Surrogate-model predictions

* Pt3Sn(111)/rock salt-type niobium carbide (110) stack: ML-r2SCAN+rVV10 (remark: this method has passed no lab check, and failed one on pairs that react) work of separation 3.8 J/m²
* P63/mmc Zr(10-11) on P63mc MoN(10-10): ML-r2SCAN+rVV10 work of separation 4.4 J/m²
* V2MoO8(010) (Cmm2) on top of potassium tetrachloroplatinate (100) (P4/mmm): ML-r2SCAN+rVV10 work of separation 0.3 J/m²
* carbon(0001) (P6_3/mmc) on top of iron rhodium (110) (Pm-3m): ML-r2SCAN+rVV10 work of separation 0.6 J/m²
* cobalt(0001)/titanium disilicide (111) (C54 type) stack: ML-r2SCAN+rVV10 (remark: this method has passed no lab check, and failed one on pairs that react) work of separation 3.5 J/m²
* Pm-3m ScPd3(111) on Fddd TiSi2(010): ML-r2SCAN+rVV10 work of separation 3.3 J/m²
* P-3m1 Ta2C(0001) on P-4m2 InGaSb2(100) [zincblende (110)]: ML-r2SCAN+rVV10 (remark: this method failed a lab check: work of separation) work of separation 2.7 J/m²
* Na(110) on Al-ended AlB2(0001) (aluminium diboride structure): ML-r2SCAN+rVV10 (remark: this method has passed no lab check, and failed one on pairs that react) work of separation 1 J/m²
* gadolinium niobate (110) (C2/c) on top of KErTe2(10-14) (R-3m): ML-r2SCAN+rVV10 work of separation 0.8 J/m²
* tetrapalladium sulfide (001) (P-42_1c) on top of niobium nitride (100) (Fm-3m): ML-r2SCAN+rVV10 work of separation 2.4 J/m²
* molybdenum(110)/andalusite-type Al2SiO5(001) stack: ML-r2SCAN+rVV10 (remark: this method failed a lab check: a work of adhesion's change between two substrates) work of separation 1.5 J/m²
* Imma BaAg2(011) on Pnma K2SO4(001): ML-r2SCAN+rVV10 (remark: this method failed a lab check: work of separation) work of separation 0.5 J/m²
* gold(001)/TiAl-terminated antiperovskite-type Ti3AlN(111) stack: ML-r2SCAN+rVV10 (remark: this method has passed no lab check, and failed one on pairs that react) work of separation 3.8 J/m²
* actinium(111) (Fm-3m) on top of strontium yttrium oxide (100) (Pnma): ML-r2SCAN+rVV10 (remark: this method failed a lab check: work of separation) work of separation 1.2 J/m²
* Ba2ZnSb2(110) (Ibam) on top of Sr4As2O(110) (I4/mmm): ML-r2SCAN+rVV10 work of separation 0.8 J/m²
* P63/mcm Hf5Ge3(10-10) on P63/mmc Ti2InN(10-10): ML-r2SCAN+rVV10 work of separation 1.9 J/m²
* Tl(0001) on TiSi2(111) (C49 structure): ML-r2SCAN+rVV10 (remark: this method has passed no lab check, and failed one on pairs that react) work of separation 1.2 J/m²
* Hf3Ge(100) (P4_2/n) on top of lithium chloride (100) (Fm-3m): ML-r2SCAN+rVV10 (remark: this method failed a lab check: work of separation) work of separation 0.7 J/m²
* ZrMo2(111) (Fd-3m) on top of Ta2Te3(20-1) (C2/m): ML-r2SCAN+rVV10 work of separation 1.8 J/m²
* Cu2MgSiS4(010) (Pmn2_1) on top of Rb2PtS2(001) (Immm): ML-r2SCAN+rVV10 work of separation 0.4 J/m²
* molybdenum phosphide (0001) (P-6m2) on top of palladium silicide (0001) (P-62m): ML-r2SCAN+rVV10 work of separation 4.4 J/m²
* silicon(111) (Fd-3m) on top of indium vanadate (010) (Cmcm): ML-r2SCAN+rVV10 work of separation 2.3 J/m²
* lanthanum hexaboride (111) (Pm-3m) on top of Bi3Se4(0001) (R-3m): ML-r2SCAN+rVV10 work of separation 0.4 J/m²
* BaAg5(0001) (P6/mmm) on top of lead fluorobromide (001) (P4/nmm): ML-r2SCAN+rVV10 (remark: this method failed a lab check: work of separation) work of separation 0.4 J/m²
* I4/mcm Cr5B3(101) on I41/amd Sn(110): ML-r2SCAN+rVV10 work of separation 2.9 J/m²
* Fm-3m SrS(100) on I-42d AgInS2(110): ML-r2SCAN+rVV10 work of separation 0.6 J/m²
* gold(100) (Fm-3m) on top of hafnium diboride (10-11) (P6/mmm): ML-r2SCAN+rVV10 work of separation 3.1 J/m²
* Pmmn TaNi3(001) on Fm-3m Mg2Si(110): ML-r2SCAN+rVV10 (remark: this method failed a lab check: work of separation) work of separation 3 J/m²
* strontium hydride chloride (001) (P4/nmm) on top of AgLaOS(102) (P4/nmm): ML-r2SCAN+rVV10 work of separation 0.7 J/m²
* Cmcm SrSn(001) on Fd-3m C(100): ML-r2SCAN+rVV10 (remark: this method failed a lab check: work of separation) work of separation 1.8 J/m²
* platinum(001)/N-terminated tantalum nitride (10−12) (tungsten carbide type) stack: ML-r2SCAN+rVV10 (remark: this method has passed no lab check, and failed one on pairs that react) work of separation 2.6 J/m²
* HfSiS(001) (P4/nmm) on top of LaCd(100) (Pm-3m): ML-r2SCAN+rVV10 work of separation 1.6 J/m²